ML-DFT-r2SCAN predicts that Cd4GaAl in Amm2 has a states at the Fermi level of 0.314 per eV per atom.
ML-DFT-r2SCAN predicts that YNiCu2Zn in Imm2 has a states at the Fermi level of 0.501 per eV per atom.
ML-DFT-r2SCAN gives Fe5NiB2 in I4/mcm a states at the Fermi level of 0.595 per eV per atom.
ML-DFT-r2SCAN gives Sc2CuB2 in Cmmm a states at the Fermi level of 0.515 per eV per atom.
ML-DFT-r2SCAN predicts that Mg4CuIn3 in P4/mmm has a states at the Fermi level of 0.351 per eV per atom.
ML-r2SCAN+rVV10 gives Ca8RuHf2 in C2/m a states at the Fermi level of 0.84 per eV per atom.
ML-DFT-r2SCAN gives Ti2NbAl5 in I4/mmm a states at the Fermi level of 0.619 per eV per atom.
ML-DFT-r2SCAN gives Ag3Zn2 in P2/m a states at the Fermi level of 0.248 per eV per atom.
ML-DFT-r2SCAN gives BaTa2Hg4O3F15 in Im-3m a states at the Fermi level of 0.261 per eV per atom.
ML-DFT-r2SCAN gives Sc2FeRh3 in Cmmm a states at the Fermi level of 0.320 per eV per atom.
ML-DFT-r2SCAN predicts that Mg2IrGe3 in I4mm has a states at the Fermi level of 0.284 per eV per atom.
ML-DFT-r2SCAN predicts that ScPdAg in Cmcm has a states at the Fermi level of 0.535 per eV per atom.
ML-DFT-r2SCAN gives V3PtRu2 in P4/mmm a states at the Fermi level of 0.88 per eV per atom.
ML-r2SCAN+rVV10 predicts that P2Te in C2/m has a states at the Fermi level of 0.309 per eV per atom.
ML-DFT-r2SCAN predicts that Hf2MoSi in P4/mmm has a states at the Fermi level of 0.396 per eV per atom.
ML-DFT-r2SCAN gives CoPt5Rh4 in C2/m a states at the Fermi level of 1.22 per eV per atom.